# A fitted model's guesses

We ran ML-r2SCAN on triclinic Mg$_3$Sc$_5$Ga$_2$Si$_3$B$_2$ (P$\bar{1}$) and found that its room-temperature resistivity is 56 μΩ-cm.
When bilayer Pt2NaSe3 is calculated with ML-r²SCAN+rVV10 (remark: this method failed a lab check), the interfacial work of separation is 0.41 J/m2.
We ran ML-r2SCAN on the (Au_Sb + Sb_Au) defect complex in cubic gold bismuth antimonide (AuBiSb) (P2$_1$3) (charge: 0) and found that its formation energy of a close antisite pair is 1.4 eV.
When monoclinic sodium lead yttrium sulfide (Na$_2$PbYS$_4$) (P2/m) is calculated with ML-HSE06, the estimated energy gap is 0.0 eV.
We ran ML-r2SCAN on Sr-doped Ru at 850 K and found that its GB segregation free energy is -1.6 eV.
When a (11$\bar{2}$1)-oriented hexagonal Ce-Mg-Ag compound CeMgAg surface (P$\bar{6}$2m) is calculated with ML-r2SCAN, the work function Φ is 3.3 eV.
We ran ML-r²SCAN+rVV10 on HfS$_2$ monolayer/TaC(100) and found that its unrelaxed work of adhesion is 1.0 J/m2.
When H on O's site in Y4Al2O9 (P21/c) is calculated with ML-r²SCAN with HSE06 band edges (remark: further charges may be stable), the transition level ε(0/-1) measured from the VBM is 5.1 eV.